Estimated by a model fitted to DFT

At the ML-estimated HSE06 hybrid DFT level, a complex of magnesium on the carbon site and sulfur on the silicon site (MgC–SSi) in 3C-CSi (remark: shallow levels aren't counted) shows a transition level ε(+1/+2) measured from the VBM of 0.48 eV.

According to surrogate HSE06 hybrid DFT, a complex of gallium on the titanium site and nitrogen in an interstitial position (Ga_Ti–N_i) in rutile (O2Ti) (remark: shallow levels aren't counted) has a transition level ε(−2/−1) measured from the VBM of 2.18 eV.

According to estimated HSE06 hybrid DFT, a complex of nitrogen on the oxygen site and a silicon vacancy (NO–VSi) in quartz (O2Si) [P3221] (remark: shallow levels aren't counted) has a transition level ε(0/+1) measured from the VBM of 2.85 eV.

At the ML-predicted HSE06 hybrid DFT level, a complex of tin on the aluminum site and vanadium in an interstitial position in AlN (remark: shallow levels aren't counted) shows a transition level ε(0/+1) measured from the VBM of 3.82 eV.

At the ML-HSE06 hybrid DFT level, a complex of calcium on the indium site and zinc on the indium site (CaIn–ZnIn) in c-In2O3 (remark: shallow levels aren't counted) shows a transition level ε(0/+1) measured from the VBM of 0.61 eV.

According to surrogate HSE06 hybrid DFT, a complex of lanthanum on the gallium site and niobium on the gallium site (LaGa–NbGa) in GaN (remark: shallow levels aren't counted) has a transition level ε(0/+1) measured from the VBM of 2.73 eV.

According to ML-estimated HSE06 hybrid DFT, a complex of aluminum on the zirconium site and iron on the zirconium site (AlZr–FeZr) in ordered Hf0.5Zr0.5O2 [Pc] (ordered alloy phase) (remark: shallow levels aren't counted) has a transition level ε(−4/−3) measured from the VBM of 5.34 eV.

According to ML-estimated HSE06 hybrid DFT, a complex of indium on the hafnium site and potassium on the hafnium site (InHf–KHf) in monoclinic HfO2 [P21/c] (remark: shallow levels aren't counted) has a transition level ε(−4/−2) measured from the VBM of 2.29 eV.

At the ML-HSE06 hybrid DFT level, Ni on Mo's site next to interstitial N in 2H-MoS2 [P63/mmc] (remark: shallow levels aren't counted) shows a transition level ε(0/+1) measured from the VBM of 0.08 eV.

At the surrogate HSE06 hybrid DFT level, a complex of copper in an interstitial position and oxygen in an interstitial position (Cu_i–O_i) in zinc blende Si0.5Ge0.5 [F-43m] (ordered alloy phase) (remark: shallow levels aren't counted) shows a transition level ε(−1/+1) measured from the VBM of 1 eV.

According to surrogate HSE06 hybrid DFT, a complex of boron on the zirconium site and beryllium in an interstitial position (B_Zr–Be_i) in m-O2Zr (remark: shallow levels aren't counted) has a transition level ε(+2/+3) measured from the VBM of 0.39 eV.

According to estimated HSE06 hybrid DFT, a complex of boron on the aluminum site and an aluminum interstitial (B_Al–Al_i) in alpha-Al2O3 [R-3c] (remark: shallow levels aren't counted) has a transition level ε(+1/+3) measured from the VBM of 5.13 eV.

According to ML-predicted HSE06 hybrid DFT, a complex of arsenic on the selenium site and a zinc vacancy (AsSe–VZn) in SeZn (remark: shallow levels aren't counted) has a transition level ε(−2/−1) measured from the VBM of 1.33 eV.

According to ML-predicted HSE06 hybrid DFT, a complex of sodium on the zinc site and fluorine in an interstitial position (Na_Zn–F_i) in OZn (remark: shallow levels aren't counted) has a transition level ε(−2/−1) measured from the VBM of 1.3 eV.

At the surrogate HSE06 hybrid DFT level, a complex of lanthanum on the yttrium site and strontium on the yttrium site (LaY–SrY) in cubic O3Y2 (remark: shallow levels aren't counted) shows a transition level ε(−1/0) measured from the VBM of 0.67 eV.

At the ML-estimated HSE06 hybrid DFT level, a vacancy of Si next to interstitial Fe in diamond cubic Si [Fd-3m] (remark: shallow levels aren't counted) shows a transition level ε(−2/−1) measured from the VBM of 1.1 eV.